Rough figures, taken from calculations and perturbed at random.

The predicted E_b (positive means attraction) for neutral defects for a defect pair of a F substitutional on O and a N substitutional on O (F_{O}–N_{O}) in ordered Hf₀.₅Zr₀.₅O₂ (Pc, ordered alloy structure), using approximate HSE06, is 3.84 eV.
Q: What is the approximate r2SCAN+rVV10 with HSE06 band edges barrier height for holes going from BiOCl to BN for BN on BiOCl (remark: this method failed a lab check: barrier for holes)? A: about -1.39 eV.
The vacancy formation energy E_f obtained with approximate r2SCAN for Mg migration by the vacancy mechanism in Au (Fm-3m, fcc, on Au's site, paired with a vacancy of Au) is 0.31 eV.
For the upper bound on the 3D migration barrier for Auᵢ diffusion in rutile TiO₂ (singly positive), the approximate r2SCAN value is about 1.2 eV.
For a system consisting of a defect pair of substitutional Se and interstitial Ni (Se_{Si}–Niᵢ) in Si, the approximate HSE06 trap depth E_c − E_t (+/0) is 0.50 eV.
The approximate r2SCAN+rVV10 with HSE06 band edges result for the Schottky barrier height for electrons of Cu(001) bonded to brookite-type TiO₂(110) is about 0.55 eV.
The approximate HSE06 functional places the E_b (positive means attraction) for As_{Ge}• + N_{O}••• ⇌ (As_{Ge}–N_{O})•••• for a defect pair of an As substitutional on Ge and a N substitutional on O (As_{Ge}–N_{O}) in rutile GeO₂ (P4₂/mnm) (remark: As_Ge–N_O(+4) has rearranged away from the named sites; As_Ge–N_O(+4) may not be converged) at -0.22 eV.
Entry for the Sb-doped a-Ti₀.₅₀(Si,Ge)0.50/Si₀.₅Ge₀.₅ contact (wide sample 4, dopant on Si site 5 in plane 1, with 4 Ti and 2 Si nearest neighbours): approximate r2SCAN (VASP, relaxed) E_seg (bulk → site) = -0.79 eV.
According to approximate HSE06, the trap level E_t − E_v (0/-) for N on O's site next to Y on Hf's site in HfSiO4 (I41/amd) equals 1.95 eV.
For 1L-GeI₂/1L-GaS (remark: this method failed a lab check: barrier for holes), approximate r2SCAN+rVV10 with HSE06 band edges gives the barrier height for holes going from GaS to GeI₂ as -1.17 eV.
For Ge migration by the interstitial mechanism in ZnTe (F-43m, zinc-blende, charge 0) (remark: The lowest form's or the saddle's largest moves, in the smaller cell and then in HSE06, add up to over 0.8 Å, so HSE06's value is less sure), the E_mig for 3D diffusion at the approximate r2SCAN level of theory is 0.05 eV.
Note on a defect pair of a Mg substitutional on Hf and a Ta substitutional on Hf (Mg_{Hf}–Ta_{Hf}) in monoclinic HfO₂ (remark: the host may rearrange around Mg_Hf–Ta_Hf(+1)): trap level E_t − E_v (+/-) with approximate HSE06 is 1.3 eV.
We consider a Σ11(113) grain boundary in Rh with substitutional S at the loose site, for which the approximate LDA (VASP, on a learned potential's structure, mesh ang: 31.5) E_seg per defect is -0.6 eV.
In the approximate HSE06 description of Cu_i at the GaP/Si(001) heterointerface (1.69 x 10^14 cm^-2), the energy of an interstitial in bulk Si relative to the main interface site is about 0.07 eV.
Based on approximate r2SCAN, the activation energy for diffusion for Cr migration by the vacancy mechanism in Ti (P63/mmc, hcp, on Ti's site, paired with a vacancy of Ti) is estimated at about 2.4 eV.
Checked the approximate HSE06 E_b (positive means attraction) for Fermi energy at the conduction band edge for a defect pair of an Al substitutional on Si and an Al substitutional on Si (Al_{Si}–Al_{Si}) in low quartz (SiO₂) and got about -1.6 eV.
